Estimates for ideal, clean interfaces

Task: estimate the ML-r²SCAN+rVV10 result for hexagonal nickel antimonide (10-10) on a tetragonal niobium phosphide (103) substrate.
Answer: interfacial work of separation 1.35 J/m2

Q: What does ML-r²SCAN+rVV10 give for tetragonal Hf3Ge2(111) on a tetragonal dicobalt boride (101) substrate?
A: The interfacial work of separation is 4.28 J/m2.

Task: estimate the ML-r²SCAN+rVV10 result for cubic LaPt2(111) on an orthorhombic beryllium silicon nitride (100) substrate (remark: this method failed a lab check: work of separation).
Answer: interfacial work of separation 3.15 J/m2

Q: What does ML-r²SCAN+rVV10 give for rhombohedral KErS2(0001) on a rhombohedral RbHoS2(0001) substrate?
A: The interfacial work of separation is 1.29 J/m2.

Q: What does ML-r²SCAN+rVV10 give for C15 ScNi2(110) on a C40 niobium digermanide (10-10) substrate?
A: The interfacial work of separation is 4.09 J/m2.

Task: estimate the ML-r²SCAN+rVV10 result for L10 NbIr(100) on a tetragonal praseodymium oxytelluride (101) substrate (remark: this method failed a lab check: work of separation).
Answer: interfacial work of separation 1.95 J/m2

Task: estimate the ML-r²SCAN+rVV10 result for monoclinic Pd7Se2(001) on a cubic strontium oxide (100) substrate (remark: this method failed a lab check: work of separation).
Answer: interfacial work of separation 0.94 J/m2

Task: estimate the ML-r²SCAN+rVV10 result for orthorhombic antimony trisulfide (100) on a tetragonal copper zinc germanium sulfide (001) substrate.
Answer: interfacial work of separation 0.34 J/m2